These notes report only estimates from a machine-learned model of what the named methods would give, not calculations or measurements. Some random noise has been added.

Modelling a Ni dopant on a Ge site complexed with an O dopant on a Si site in zinc blende SiGe (compositionally ordered alloy) with estimated HSE06, one finds that the binding energy E$_{b}$ (positive = bound) for neutral defects is 1.4 eV.
According to estimated HSE06, the binding energy (isolated defects minus complex) for neutral defects for a substitutional chlorine dopant neighboring a substitutional platinum dopant in Si-I equals 2.0 eV.
Based on estimated HSE06, the pairing energy for neutral pair from neutral constituents (positive = bound) for a pair made of substitutional Cd and substitutional Ru (CdSi–RuSi) in elemental silicon (Si) is estimated at about 0.3 eV.
What does estimated r2SCAN give for the interfacial work of separation (both surfaces relaxed, impurity retained by the one that binds it more strongly) of the Co(0001)/ZrO2(001) (baddeleyite type) boundary decorated with 3.7 atoms of Cl per square nanometre (remark: not checked against measurements)? 0.3 J m-2.
[estimated r2SCAN] The dopant segregation energy (best interface site relative to the semiconductor interior, negative if the interface is preferred) for Cu at an interstitial site in the interfacial region of Sr5Ge3 (relaxed from COD 8101451)/Si(110) (remark: an idealized interface) is -1.4 eV.
